A fitted model's guesses for real and hypothetical materials:

We ran ML-r²SCAN on CrRhPdPt (No. 47) and found that its predicted band gap is 0.00 eV.
We ran ML-r2SCAN with HSE06 band edges on a V_O center in Sr2Si3O8 (No. 14) (at the defect's most favorable μ limit) (remark: further charges may be stable) and found that its formation energy with Fermi level in mid gap is 1.13 eV.
When Mn2PdO6 (No. 12) is calculated with ML-r2SCAN+U, the hole mass is 3.6 m_e.
When Hf3CuAs (No. 11) is calculated with ML-r²SCAN, the formation energy is -0.57 eV/atom.
When MnCa2VO5N (No. 1) is calculated with ML-r²SCAN, the shear modulus is 79 GPa.
When Zr2Ag on a ZnS(001) substrate is calculated with ML-r²SCAN, the interface energy is -0.97 J/m².
When Hf23.7Sr14.5O61.8 glass is calculated with ML-r2SCAN+rVV10 (remark: a learned potential made the glass), the Young's modulus is 97 GPa.
We ran ML-r²SCAN on TiV on amorphous SiO2 (remark: a learned potential made the glass) and found that its unrelaxed work of separation is 3.12 J/m².
We ran ML-r²SCAN on a stack with a mixed oxide of scandium (50%) and tantalum (50%) between amorphous SiO2 and amorphous HfO2 at a coverage of 10.9×10¹⁴ cations/cm² (remark: a learned potential made the glass; this method failed a lab check; the HfO2 is largely crystalline) and found that its threshold shift is -0.094 V.
We ran ML-r²SCAN on NaPt2S3 (P63mc) and found that its mean electron effective mass is 0.54 m_e.
We ran ML-r²SCAN on a Hf3Cu electrode on a-Al2O3, with 4.5 O/nm² at the interface (remark: a learned potential made the glass) and found that its unrelaxed work of separation is 3.06 J/m².
We ran ML-r²SCAN on NiZrN glass (atomic ratio Ni:Zr:N = 89:7:4) (remark: a learned potential made the glass) and found that its density is 8.71 g/cm³.
When ScAg (No. 227) is calculated with ML-r²SCAN, the shear modulus is 29.3 GPa.
We ran an ML model of a dielectric-dependent hybrid + spin-orbit coupling on the β-AlxIn1−xGaO3 (x = 0.5)/β-Al0.5In0.25Ga1.25O3 heterojunction, strained to β-Al0.75In0.5Ga0.75O3 (001) (remark: this method failed a lab check) and found that its electron barrier from the first layer into the second is 0.17 eV.
When SrScNpO6 (No. 163) is calculated with ML-r²SCAN, the static dielectric constant is 14.4.
When Cd(0001)/LaInO3(001) is calculated with ML-r2SCAN+rVV10 (remark: this method failed a lab check), the work of separation is 0.77 J/m².
We ran ML-r²SCAN on a neutral O vacancy in MgZnO2 (Pmc21) (O-rich) and found that its formation energy is 5.07 eV.
We ran ML-r²SCAN on a V_N^× center in Mn8NS7 (No. 216) (at the N-rich extreme) and found that its formation energy is 2.39 eV.
We ran ML-r2SCAN with HSE06 band edges on a N_K center in K3Pb5ThF17 (No. 6) (at the defect's most favorable μ limit) (remark: further charges may be stable) and found that its formation energy with Fermi level in mid gap is 3.22 eV.
When Zn3Ca2Al7 (No. 12) is calculated with ML-r²SCAN, the plasma frequency is 5.03 eV.
When Nb13.8La11.7Y9O65.5 glass is calculated with ML-r2SCAN+rVV10 (remark: a learned potential made the glass), the density is 5.48 g/cm³.
When the (100) RaNiF4 surface (No. 36) (from the bulk band edges) is calculated with ML-r2SCAN+U, the ionization energy is 6.16 eV.
We ran an ML model of the study of adsorption in HSE06 (starting from r2SCAN's structures) on the (010) surface of Bi4CdSe9 (P2/c) and found that its adsorption energy of H by HSE06 is 0.31 eV.
When Ca2CuN (No. 38) is calculated with ML-r²SCAN, the predicted band gap is 0.00 eV.
When zinc dinitrate (No. 146) (T = 300 K) is calculated with ML-r2SCAN+rVV10, the isotopically pure lattice thermal conductivity is 1.78 W/(m K).
We ran ML-r2SCAN+rVV10 with HSE06 band edges on Al(001)/ZrSiO4(101) and found that its electron barrier is 2.01 eV.
We ran an ML model of a learned potential on Si23.6Al11.4La1.8O55.6N7.6 glass and found that its density is 2.74 g/cm³.
When the Ge1−xSnx (x = 0.0625)/AlSb heterojunction, strained to Si0.25Ge0.75 (001) is calculated with ML-HSE06 + spin-orbit coupling (remark: this method failed a lab check), the electron barrier from the first layer into the second is -0.09 eV.
We ran ML-r2SCAN+rVV10 on ZrS3(001) (P21/m) grown on InBO3(10-14) (R-3c) (remark: this method failed a lab check) and found that its work of separation is 0.35 J/m².
We ran ML-r2SCAN with HSE06 band edges on PdTe2 on a diamond(001) substrate (remark: this method failed a lab check) and found that its electron barrier is 4.09 eV.
We ran ML-HSE06 + spin-orbit coupling on In0.8125Ga0.1875As/In0.25Al0.5625Ga0.1875As0.3125Sb0.6875 on In0.9375Ga0.0625As(001) (remark: this method failed a lab check) and found that its hole barrier from the first layer into the second is -0.24 eV.
When an As_i center in Mg5Sn2As6 (No. 55) is calculated with ML-r2SCAN+rVV10 with HSE06 band edges (remark: further charges may be stable), the transition level above valence band (0/-1) is 0.52 eV.